Properties of NaEr0.7Y0.3S2 [R-3m]
ML-estimated forbidden gap: 3.8 electron volts